A fitted model's guesses for materials that may not exist (not simulated directly):

1. F7FeNiSr (space group Cc, monoclinic): ML-r²SCAN+U and HSE06 maximum harvesting FOM (e_31,f)²/(ε_0ε_r) 0.58 GPa
2. Cu2FeO4Sb (space group P-3m1, trigonal): ML-r²SCAN+U phonon free energy at 100 K 52.6 meV per atom